These calculated values have been blurred a little, so none is exact.

[approximate r²SCAN+rVV10 with HSE06 band edges] The CBM of MoS2 relative to MgO2H2 for the hexagonal MoS2 (0001)/MgO2H2 (0001) interface is -5.21 eV.
Note that the approximate r²SCAN+rVV10 with HSE06 band edges CBM of Cu2ZnGeTe4 relative to ZnRh2O4 for the Cu2ZnGeTe4 (001)/ZnRh2O4 (100) interface is -1.49 eV.
For a system consisting of the Zn2SiO4 (11-20)/MgTiO3 (10-14) interface, the approximate r²SCAN+rVV10 with HSE06 band edges CBM of Zn2SiO4 relative to MgTiO3 is -0.41 eV.
Method: approximate r²SCAN+rVV10 with HSE06 band edges; property: CBM of AlInP2 relative to Al2O3; structure: the AlInP2 (001) [zincblende (100)]/monoclinic Al2O3 (100) interface; value: about -0.20 eV.
For the ZnTe (110)/cubic CdSe (110) interface, the CBM of ZnTe relative to CdSe expected from approximate r²SCAN+rVV10 with HSE06 band edges is 1.51 eV.
In this work, the CBM of Cu2HgGeS4 relative to LaAlO3 for the Cu2HgGeS4 (001)/rhombohedral LaAlO3 (01-12) interface at the approximate r²SCAN+rVV10 with HSE06 band edges level is -2.8 eV.
Note on the Ba2ZnBi2 (110)/trigonal La2O3 (0001) interface: CBM of Ba2ZnBi2 relative to La2O3 with approximate r²SCAN+rVV10 with HSE06 band edges is -1.3 eV.
Going by approximate r²SCAN+rVV10 with HSE06 band edges, the CBM of LiC relative to InAs for the LiC (011)/InAs (110) interface should be about 2.0 eV.
Entry for the La2Si2O7 (011)/ZnSe (110) interface: approximate r²SCAN+rVV10 with HSE06 band edges CBM of La2Si2O7 relative to ZnSe = about 2.82 eV.
